Estimates for ideal, clean interfaces

ML-predicted r²SCAN+rVV10 run on R-3m RbErS2(0001) on I4/mmm Ba2ZnN2(101) finished: work of separation = 0.9 J/m²
ML-predicted r²SCAN+rVV10 run on Ni2B(110) grown on ThP(100) finished: work of separation = 3.11 J/m²
ML-predicted r²SCAN+rVV10 run on P63/mmc Zn(10-10) on R-3m RbSmO2(0001) (remark: this method failed a lab check: work of separation) finished: work of separation = 0.39 J/m²
ML-predicted r²SCAN+rVV10 run on YAlO3(100) grown on GeS(001) finished: work of separation = 0.59 J/m²
ML-predicted r²SCAN+rVV10 run on ScAl3(111) grown on Si2N2O(100) (remark: this method failed a lab check: work of separation) finished: work of separation = 2.88 J/m²
ML-predicted r²SCAN+rVV10 run on cubic BN(110) grown on AlGaN2(100) [wurtzite (11-20)] finished: work of separation = 1.42 J/m²
ML-predicted r²SCAN+rVV10 run on CaTi2O4(001) grown on InSb(111)A (remark: this method failed a lab check: work of separation) finished: work of separation = 1.06 J/m²
ML-predicted r²SCAN+rVV10 run on YPtSb(110) grown on RbPrSe2(10-14) finished: work of separation = 0.81 J/m²
ML-predicted r²SCAN+rVV10 run on Cu2HgSiTe4(110) grown on TiCoSb(110) finished: work of separation = 1.48 J/m²
ML-predicted r²SCAN+rVV10 run on Hf(10-10) grown on TiRu(110) finished: work of separation = 4.45 J/m²
ML-predicted r²SCAN+rVV10 run on SrAgP(0001) grown on Cu2CdSiSe4(010) finished: work of separation = 0.71 J/m²
ML-predicted r²SCAN+rVV10 run on β-MoTe2(001) grown on SrSn(001) finished: work of separation = 0.63 J/m²